Estimated by a model fitted to DFT

| crystal | space group | case | theory | migration barrier [eV] |
|---|---|---|---|---|
| monoclinic ZrO2 | P2_1/c | B_i diffusion, singly positive | ML-predicted r2SCAN | 1.23 |